Q: What does ML-r²SCAN+rVV10 give for a (100)-oriented NdSeF surface (space group Pnma) (remark: 4f levels left out)?
A: The VBM depth below vacuum is 5.71 eV.

Q: What does ML-r²SCAN give for a (103)-oriented Ba₂SrHf₂O₇ surface (space group I4/mmm)?
A: The VBM depth below vacuum is 4.35 eV.

Task: estimate the ML-r²SCAN result for a (101̄1)-oriented Ba₃HgNb₂O₉ surface (space group P3̄m1).
Answer: VBM depth below vacuum 5.08 eV

Task: estimate the ML-r²SCAN+U result for a (110)-oriented AsZrSbO₆ surface (space group P4₂nm).
Answer: VBM depth below vacuum 6.60 eV

Q: What does ML-r²SCAN give for a (041)-oriented K₃AuTe surface (space group Cmcm)?
A: The VBM depth below vacuum is 3.41 eV.

Task: estimate the ML-r²SCAN result for the (10-10) surface of CaMg2(SO4)3 (space group P63/m).
Answer: VBM depth below vacuum 7.88 eV

Q: What does ML-r²SCAN give for a (201)-oriented LaIn₂O₄Cl surface (space group P42₁2)?
A: The VBM depth below vacuum is 5.99 eV.

Task: estimate the ML-r²SCAN result for a (150)-oriented La₃ThO₆I surface (space group Cmcm).
Answer: VBM depth below vacuum 4.85 eV